Read every value below as a machine-learned estimate of what the stated method would give, not as a calculation or measurement. Some random noise has been added.

If you need the association energy (neutral defects, positive = bound) for Ge on Zn's site next to O on Se's site in zinc-blende ZnSe (F-43m), ML-HSE06 gives 1.90 eV.
Modelling a B-on-Sn substitution next to a Sn vacancy defect in cassiterite (SnO2) with ML-HSE06, one finds that the binding energy Eb for neutral defects (> 0 is attractive) is 0.7 eV.
We consider RuAl(110) in contact with Al<sub>2</sub>O<sub>3</sub>(100) (β-gallia structure) across an interface containing 11.2 atoms/nm² of S (remark: this method failed a lab check: a work of adhesion's change between two substrates), for which the ML-r²SCAN+rVV10 interfacial work of separation (both surfaces relaxed, impurity retained by the one that binds it more strongly) is 0.37 J m-2.
For the binding energy (neutral pair from neutral constituents, positive if bound) for a complex of interstitial H and a Se substitutional on O in θ-alumina (C2/m, #12), the ML-HSE06 value is about -0.59 eV.
For reference, the ML-r²SCAN relaxed work of separation (cost per unit area of detaching the film, with the impurity on the more favourable face) for the La(111)/TaB(111) (CrB type) junction incorporating an amount of N equivalent to 1.43 ML (remark: not checked against measurements) is about 2.11 J m-2.
For a Cr–Na defect pair (Cr_{i}–Na_{Ge}) in zinc blende SiGe (F-43m, no. 216, an ordered alloy), we find the ML-HSE06 complex binding energy for neutral defects (energy released on pairing) to be 2.5 eV.
